Crystal	Space group	Theory	Remark	Highest-frequency Γ mode without LO–TO splitting [cm^-1]
BNSO5F2	#1	ML-DFT (r2SCAN)	without LO-TO splitting	1653
Mg4Te3S	R3m	ML-r2SCAN+rVV10	without LO-TO splitting	341
Mn2FeSbO6	R3	ML-DFT (r2SCAN)	without LO-TO splitting	667
YTaRuO6	#162	ML-r2SCAN0	without LO-TO splitting	784
Na8Mn2Mo7WO30	#99	ML-r2SCAN+U	without LO-TO splitting	983
Sr4BeAl7O3(BO3)8H	#146	ML-DFT (r2SCAN)	without LO-TO splitting	1756
Te8P8Rh7Au	#223	ML-DFT (r2SCAN)	without LO-TO splitting	372
Cs2GaF5	#62	ML-r2SCAN+U	without LO-TO splitting	569
Al2WN4	#139	ML-DFT (r2SCAN)	without LO-TO splitting	911
RuO3F2	#14	ML-r2SCAN+rVV10	without LO-TO splitting	1096
MnO(AsO4)	#19	ML-DFT (r2SCAN)	without LO-TO splitting	977
Ga2Co3Ni3O14	#19	ML-r2SCAN+U	without LO-TO splitting	762
Sc3InSe6	#33	ML-HSEsol	without LO-TO splitting	295
K2Ni(GeO3)2·4H2O	#14	ML-r2SCAN+U+rVV10	without LO-TO splitting	3736
NiPt(CP)6	#225	ML-DFT (r2SCAN)	without LO-TO splitting	1528
AgPaO2F2	#14	ML-DFT (r2SCAN)	without LO-TO splitting	723
Sr5Mg2Ga2O10	#4	ML-hybrid DFT (HSE06)	without LO-TO splitting	748
Re4Ge7	#116	ML-DFT (r2SCAN)	without LO-TO splitting	327
SrCuS3	#4	ML-r2SCAN+rVV10	without LO-TO splitting	480
La3CuSiS7	#173	ML-r2SCAN+rVV10	without LO-TO splitting	538
YNiAl	#189	ML-DFT (r2SCAN)	without LO-TO splitting	285
Zn8TeSe6S	C2/m	ML-r2SCAN+rVV10	without LO-TO splitting	289
K3NaY4O8	#166	ML-DFT (r2SCAN)	without LO-TO splitting	531
Mo3Sn	Pm-3n	ML-DFT (r2SCAN)	without LO-TO splitting	246